Estimates for ideal, clean interfaces

crystal, theory, remark, work of separation (WoS) [J/m^2]
tetragonal Ta₃B₂(100) covered by cubic VN(100), surrogate r²SCAN+rVV10, -, 3.3
cubic ZnAl₂O₄(100) covered by tetragonal VNi₃(001), surrogate r²SCAN+rVV10, this method failed a lab check: work of separation, 3.01
body-centered cubic Ta(110) covered by hexagonal Pr(0001), surrogate r²SCAN+rVV10, -, 2.88
cubic RuSi(110) covered by tetragonal CoPt(101), surrogate r²SCAN+rVV10, this method failed a lab check: work of separation, 3.7
fcc Cu(111) covered by L12-ordered CuAu₃(111), surrogate r²SCAN+rVV10, -, 2.88
cubic InP(110) covered by tetragonal LaCuOS(102), surrogate r²SCAN+rVV10, -, 0.85
tetragonal Na₂HgO₂(110) covered by orthorhombic Pd₃B(001), surrogate r²SCAN+rVV10, this method failed a lab check: work of separation, 1.28
rhombohedral MgPSe₃(0001) covered by β-Co(111), surrogate r²SCAN+rVV10, this method failed a lab check: work of separation, 1.42
tetragonal NbRu(110) covered by hexagonal PtSb(10-10), surrogate r²SCAN+rVV10, -, 3.01
P4/mmm Ba2Nb5O9(001) on P63/mmc V2AlC(0001), surrogate r²SCAN+rVV10, -, 2.34
cubic TaIr₃(100) covered by rock-salt NbN(100), surrogate r²SCAN+rVV10, -, 3.79
Pm-3m LiTl(100) on P21/c ZrO2(11-1), surrogate r²SCAN+rVV10, this method failed a lab check: work of separation, 1.22